ML-DFT (r2SCAN) predicts that CoAsO$_3$ (Cmc2$_1$) has a bulk modulus K of 77 GPa.